Task: estimate the ML-r2SCAN result for rhombohedral BaY(BO3)2 (space group R-3).
Answer: speed of sound (transverse waves) 2.61 km s⁻¹

Q: What does ML-r2SCAN give for tetragonal La5Bi4W (space group P4/mmm)?
A: The speed of sound (transverse waves) is 1.79 km s⁻¹.

Q: What does ML-r²SCAN+rVV10 give for As2AlTe3 (space group C2/m)?
A: The speed of sound (transverse waves) is 1.50 km s⁻¹.

Q: What does ML-r2SCAN give for cubic Ta3Cu2N (space group P4_132)?
A: The speed of sound (transverse waves) is 2.94 km s⁻¹.